Properties predicted by machine learning for real and hypothetical materials (not first-principles results).

With ML-r2SCAN+rVV10 with HSE06 band edges, we obtain for single-layer WSi2N4 in contact with NbS2 (remark: this method failed a lab check) a Schottky barrier Φ_n of 2.39 eV.